Zn2(NH2)Cl3 (C2, monoclinic)
functional: ML-HSE06 hybrid DFT
formation enthalpy: -0.94 eV atom⁻¹

LaCu5Si2 (Immm, orthorhombic)
functional: ML-r2SCAN meta-GGA
formation enthalpy: -0.31 eV atom⁻¹

Cu(BF4)F (C2/c)
functional: ML-r2SCAN meta-GGA
formation enthalpy: -2.51 eV atom⁻¹

Ra2CdMoO6 (Fm-3m, cubic)
functional: ML-HSE06 hybrid DFT
formation enthalpy: -2.24 eV atom⁻¹